crystal; space group; case; functional; remark; result
tetragonal Ba₂ZrO₄(001)/rhombohedral Bi₂Te₂S(0001) stack; -; -; ML-r2SCAN+rVV10 with HSE06 band edges; -; VBM of the film relative to the substrate -0.09 eV
B₃CsMg₄N₆; Immm; Csᵢ defect, in the growth limit that most favours this defect; ML-r2SCAN with HSE06 band edges; further charges may be stable; defect formation energy E^f for a mid-gap Fermi level 1.72 eV